Surrogate-model predictions

HfO2 (Pca21), complex of substitutional B on the Hf sublattice and C in place of one Hf atom / ML-estimated HSE06 (remark: shallow levels aren't counted) / E(0/-1) − E_VBM: 1.4 eV